We used a machine-learned model to estimate what the named method would give for every value below; these are not calculations or measurements. Some random noise has been added.

In the ML-predicted HSE description of a complex of a substitutional ruthenium impurity at the indium site and a platinum interstitial defect in bixbyite In2O3, the complex binding energy (neutral pair from neutral constituents, positive means attraction) is 1.0 eV.
ML-predicted HSE puts the binding energy for neutral defects (> 0 is attractive) for the Ru$_\text{Hf}$–Ag$_\text{Hf}$ center in m-HfO$_{2}$ at 1.0 eV.
Modelling the Se–Cl complex (SeSb–ClSb) in gallium antimonide (GaSb) with ML-predicted HSE, one finds that the complex binding energy (positive if bound) for neutral defects is about 0.4 eV.
In the case of a pair of adjacent defects in 1L-MoSe2 comprising one Mn atom adsorbed on the sheet and an adsorbed Li atom, the pair stabilization energy (energy saved by combining two neutral defects into a neutral complex) from ML-predicted HSE is about 0.95 eV.
The table lists the ML-predicted HSE neutral complex binding energy for an extra Hf atom on the monolayer in the first coordination shell of one P atom in place of a host Mo atom in 1L-MoTe2 as 3.78 eV.
The ML-predicted HSE data give the binding energy E$_{b}$ for neutral pair from neutral constituents (isolated defects minus complex) for F on O's site next to Ti on Sc's site in cubic Sc2O3 (Ia-3) as 0.8 eV.
Result for Bi on C's site next to interstitial S in 3C-SiC (F-43m), ML-predicted HSE level, binding energy (positive if they attract) (between neutral defects): 1.8 eV.
The ML-predicted HSE functional places the complex binding energy (isolated defects minus complex) for neutral pair from neutral constituents for Ge on B's site next to Se on As's site in cubic BAs (F-43m) at 0.1 eV.
Question: For Ge on La's site next to interstitial Ni in hexagonal La2O3 (P-3m1), what is the E<sub>bind</sub> (> 0 is attractive) for neutral defects in ML-predicted HSE? Answer: 1.7 eV.
Using ML-predicted HSE, we find that the binding energy of the complex (neutral pair from neutral constituents, energy released on pairing) for La on Cu's site next to interstitial Zr in Cu2O (Pn-3m) is 1.7 eV.
